Estimates for ideal, clean interfaces

At the estimated r²SCAN+rVV10 level, I4/m Nb4N5(100) on Pnma Ca2GeO4(101) (remark: this method failed a lab check: work of separation) shows a work of separation (WoS) of 1.7 J m⁻². According to estimated r²SCAN+rVV10, tetragonal CuAlS2(101) deposited on cubic LiCl(100) has a work of separation (WoS) of 0.2 J m⁻². According to estimated r²SCAN+rVV10, hexagonal TiSe(10-10) deposited on hexagonal InGaO3(0001) (remark: this method failed a lab check: work of separation) has a work of separation (WoS) of 1.3 J m⁻². At the estimated r²SCAN+rVV10 level, Pa-3 RuS2(100) on I-4 Cu2ZnSnS4(001) shows a work of separation (WoS) of 1 J m⁻². At the estimated r²SCAN+rVV10 level, orthorhombic V3B4(001) deposited on orthorhombic TiGe2(111) shows a work of separation (WoS) of 3.8 J m⁻². At the estimated r²SCAN+rVV10 level, hexagonal Ti3Se4(11-20) deposited on orthorhombic Pt2Ge3(001) shows a work of separation (WoS) of 1 J m⁻². According to estimated r²SCAN+rVV10, cubic Pd(110) deposited on cubic Bi2Sn2O7(110) (remark: this method failed a lab check: work of separation) has a work of separation (WoS) of 1 J m⁻². According to estimated r²SCAN+rVV10, Fm-3m GeTe(110) on P-4m2 AlInAs2(112) [zincblende (110)] has a work of separation (WoS) of 0.8 J m⁻². According to estimated r²SCAN+rVV10, orthorhombic Mo2C(101) deposited on cubic Cu(110) has a work of separation (WoS) of 3.9 J m⁻². According to estimated r²SCAN+rVV10, Al(001) deposited on Al-terminated 211 MAX-structured Ti2AlN(0001) (remark: this method has passed no lab check, and failed one on pairs that react) has an interfacial cleavage energy of 2.3 J m⁻². According to estimated r²SCAN+rVV10, cubic NaH(100) deposited on tetragonal Ba2HfS4(001) has a work of separation (WoS) of 0.3 J m⁻². At the estimated r²SCAN+rVV10 level, orthorhombic ZnSiN2(010) deposited on orthorhombic Ca3VN3(100) shows a work of separation (WoS) of 1.8 J m⁻². According to estimated r²SCAN+rVV10, cubic Mo3Ge(100) deposited on cubic Rb2PtCl6(100) (remark: this method failed a lab check: work of separation) has a work of separation (WoS) of 0.7 J m⁻². At the estimated r²SCAN+rVV10 level, orthorhombic CaSO4(010) deposited on orthorhombic Ag2GeO3(001) shows a work of separation (WoS) of 0.6 J m⁻². At the estimated r²SCAN+rVV10 level, Pm-3m YAg(110) on Fddd TiGe2(010) shows a work of separation (WoS) of 2.1 J m⁻². At the estimated r²SCAN+rVV10 level, cubic Cu(100) deposited on tetragonal TaP(001) shows a work of separation (WoS) of 4.1 J m⁻². At the estimated r²SCAN+rVV10 level, Pm-3m ThRh3(111) on P63/mmc Re(0001) shows a work of separation (WoS) of 4.3 J m⁻². At the estimated r²SCAN+rVV10 level, cubic LaMg2(110) deposited on SiC(110) (F-43m) (remark: this method failed a lab check: work of separation) shows a work of separation (WoS) of 3 J m⁻². At the estimated r²SCAN+rVV10 level, cubic Cs2SnCl6(100) deposited on cubic Ca2Ta2O7(100) shows a work of separation (WoS) of 0.6 J m⁻². At the estimated r²SCAN+rVV10 level, hexagonal Nb2GaC(0001) deposited on cubic TiIr3(110) shows a work of separation (WoS) of 6.2 J m⁻². According to estimated r²SCAN+rVV10, cubic Ir2P(110) deposited on tetragonal NbAs(103) has a work of separation (WoS) of 2.6 J m⁻². At the estimated r²SCAN+rVV10 level, P63/mmc Zr(10-10) on Pm-3n Mo3Si(100) shows a work of separation (WoS) of 4.9 J m⁻². At the estimated r²SCAN+rVV10 level, Pm-3m SrMg(111) on P6/mmm YCu5(0001) shows a work of separation (WoS) of 2.2 J m⁻². According to estimated r²SCAN+rVV10, hexagonal Zn(0001) deposited on tetragonal InBi(102) has a work of separation (WoS) of 0.7 J m⁻².